ML-r2SCAN with HSE06 band edges predicts that the Ag3Sb/SiGe(001) interface (remark: this method failed a lab check) has a ΦBn of 0.76 eV. ML-r2SCAN+rVV10 with HSE06 band edges gives P63/mmc BN(0001) on Fm-3m BaO(100) a valence band step from the substrate to the film of -2.60 eV. ML-r2SCAN with HSE06 band edges predicts that W on Nb's site in La2CeNbN5 [Cmcm] (remark: further charges may be stable) has a donor level (+/0) above Ev of 1.58 eV. ML-DFT-r2SCAN gives the (101) facet of Sr2Zr2Ge5IrPt4 [Cm] a specific surface energy of 1.18 J/m2. ML-DFT-r2SCAN predicts that CuCo [Cmcm] (remark: without LO-TO splitting) has a top zone-centre optical mode of 281 cm-1. ML-r2SCAN+rVV10 gives the (103) surface of LiRaPo2 [P4/nmm] a work function of 3.91 eV. ML-DFT-r2SCAN gives Cu2Co2Ti3Sb4 [R3m] a modulus of elasticity in shear of 60 GPa. ML-r2SCAN+U and HSE06 gives NiMoO4·H2O [C2/c] a high-frequency relative permittivity of 3.43. ML-DFT-r2SCAN predicts that a-Sr0.5Si0.31La0.19Ox (remark: a learned potential made the glass) has an energy of formation of -3.27 eV atom⁻¹. ML-HSE06 with spin–orbit coupling gives In0.125Al0.875N/GaN on Al0.4375Ga0.5625N(0001) (remark: this method failed a lab check) a valence band step from the second layer to the first layer of -0.48 eV. ML-r2SCAN+rVV10 with HSE06 band edges gives the Ag(100)/monolayer Sb2Te3 junction (remark: this method failed a lab check) a ΦBn of -0.30 eV. ML-DFT-r2SCAN predicts that the YIr2/c-BN(110) interface has an interfacial energy γ of 3.66 J/m2. ML-DFT-r2SCAN gives a-Pb–Si–Te (24 at.% Pb, 18 at.% Si and 58 at.% Te) (remark: a learned potential made the glass) a static dielectric constant ε0 of 22.2. ML-r2SCAN+rVV10 predicts that Al(111)/CaP(10-10) (remark: this method failed a lab check) has a work of separation per unit area of 1.40 J/m2. ML-r2SCAN+rVV10 with HSE06 band edges predicts that Fm-3m NaI(100) on F-43m BeSe(100), fit 2 has a valence band step from the substrate to the film of -1.26 eV. ML-r2SCAN+U+rVV10 and HSE06 gives Zr5H11MnNO6 [Cc] a high-frequency relative permittivity of 5.35.